Estimates only: a machine-learned model predicted what each named method would give, and no value below is a calculation or measurement. Some random noise has been added.

The ML-estimated HSE06 result for the defect binding energy (pair and separate parts all uncharged, positive means bound) of the nearest-neighbour pair of Cr at a site normally held by Ga and H at an interstitial site in GaN is 0.6 eV.
In this work, the binding energy of the added interstitial for an extra Co atom between lattice sites trapped by the vacancy-dopant cluster AlV in germanium (remark: all defects neutral) at the ML-estimated HSE06 level is 2.9 eV.
Note on the Be(0001)/Nb-ended aluminium diboride-type NbB2(0001) boundary decorated with Zr at an areal density of 12.0 nm^-2 (remark: not checked against measurements): relaxed work of separation (cost per unit area of detaching the film, with the impurity on the more favourable face) with ML-estimated r2SCAN is 3.12 J/m².
With the ML-estimated r2SCAN functional, the dopant segregation energy for C at a site normally held by Ge at the boundary between Ge(001) and a film of Ta (bcc) (remark: an idealized interface) works out to -1.6 eV.
